Machine-learning estimates, not calculations

At the ML-estimated HSE06 level, Be at a site normally held by In next to interstitial Na in bixbyite In2O3 shows a Fermi-level-dependent binding energy at mid-gap of 0.95 eV.